Ti0.51Si0.49O2 glass
functional: ML-hybrid DFT (HSE06)
remark: a learned potential made the glass
estimated band gap E_g including band-tail states: 4.40 eV

caesium tungstate (201) surface (space group C2/m, monoclinic)
functional: ML-r²SCAN+rVV10
surface formation energy: 0.29 J/m²

rubidium ditungstate (space group P21/c, monoclinic)
functional: ML-DFT (r2SCAN)
ε(0): 15.2

AlCrF6 (311) surface (space group Fm-3m, cubic), from the bulk band edges
functional: ML-hybrid DFT (HSE06)
ionization potential: 10.79 eV

Ta2O5-doped GeO2 glass (14.9 mol% Ta2O5)
functional: ML-hybrid DFT (HSE06)
remark: a learned potential made the glass
estimated band gap E_g including band-tail states: 4.88 eV

Hf5CrSb2 (space group I4/mcm), (101) surface
functional: ML-DFT (r2SCAN)
surface formation energy: 1.52 J/m²

Y4RhAl3 (space group Pmm2, orthorhombic)
functional: ML-DFT (r2SCAN)
α_V/3 at 300 K: 11.2 ×10⁻⁶ K⁻¹

CaNbSbO6 (space group P-31c)
functional: ML-hybrid DFT (HSE06)
electronic contribution to the dielectric constant: 3.68